Estimated by a model fitted to DFT

cubic In2O3, V_O–C_i pair / ML-predicted HSE06 / binding energy ((V_O-C_i) (q = +4) formed from V_O (q = +2) + C_i (q = +2), energy cost of separating the pair): -0.53 eV